Estimates from a network trained on simulations for known or invented materials (not simulated directly).

## In₃TeCl₇ (Cm)
ML-r²SCAN+rVV10 results
energy separation between the two lowest conduction bands: 0.63 eV

## Ba₂SbCl (R3̄m)
ML-r²SCAN+rVV10 results
energy separation between the two lowest conduction bands: 1.85 eV

## Ge₂₀Si₃ (Pm3̄n)
ML-DFT (r2SCAN) results
energy separation between the two lowest conduction bands: 0.00 eV

## Rb₆O(AsO₄)Cl (F4̄3m)
ML-r²SCAN+rVV10 results
energy separation between the two lowest conduction bands: 2.11 eV

## C₈H₁₄ClNO (P2₁)
ML-r²SCAN+rVV10 results
energy separation between the two lowest conduction bands: 0.02 eV

## C9H14N2O7 (P21)
ML-r²SCAN+rVV10 results
energy separation between the two lowest conduction bands: 0.01 eV

## Ba2YO3Br (P4/nmm)
ML-DFT (r2SCAN) results
energy separation between the two lowest conduction bands: 0.20 eV

## MgAs₄ (P2₁/c)
ML-DFT (r2SCAN) results
energy separation between the two lowest conduction bands: 0.38 eV

## Al₂Te₂S (P2₁/c)
ML-r²SCAN+rVV10 results
energy separation between the two lowest conduction bands: 0.06 eV

## B₁₈H₃₀O₂₄Zn₃ (C2)
ML-r²SCAN+rVV10 results
energy separation between the two lowest conduction bands: 0.49 eV

## Ge₆Rh₂AsBr₃ (C2/m)
ML-r²SCAN+rVV10 results
energy separation between the two lowest conduction bands: 0.36 eV

## magnesium wolframate (C2/c)
ML-DFT (r2SCAN) results
energy separation between the two lowest conduction bands: 0.08 eV

## B10H8CdCl2N2 (Pban)
ML-r²SCAN+rVV10 results
energy separation between the two lowest conduction bands: 0.02 eV

## BaLaCdNbO₆ (P1)
ML-DFT (r2SCAN) results
energy separation between the two lowest conduction bands: 0.09 eV

## BeZnSi₂As₄ (I4̄)
ML-DFT (r2SCAN) results
energy separation between the two lowest conduction bands: 0.07 eV

## Sr3BCNCl2 (Pnma)
ML-DFT (r2SCAN) results
energy separation between the two lowest conduction bands: 0.10 eV

## ScTiTaO6 (P42nm)
ML-DFT (r2SCAN) results
energy separation between the two lowest conduction bands: 0.05 eV

## Rb₃B₆H₁₂Se₄Br (P6₃mc)
ML-DFT (r2SCAN) results
energy separation between the two lowest conduction bands: 0.00 eV

## CsAg₂(SH)₃ (P2₁/m)
ML-DFT (r2SCAN) results
energy separation between the two lowest conduction bands: 0.49 eV

## Mg2ReMoN4 (P-6m2)
ML-DFT (r2SCAN) results
energy separation between the two lowest conduction bands: 0.54 eV

## MgAsP₃O₁₁ (P2₁)
ML-DFT (r2SCAN) results
energy separation between the two lowest conduction bands: 0.22 eV

## Ba3ZnCd8S12 (R-3)
ML-r²SCAN+rVV10 results
energy separation between the two lowest conduction bands: 0.67 eV

## TlAsO₃ (P3̄1c)
ML-r²SCAN+rVV10 results
energy separation between the two lowest conduction bands: 0.73 eV

## Fr₃ScF₆ (Fm3̄m)
ML-DFT (r2SCAN) results
energy separation between the two lowest conduction bands: 1.04 eV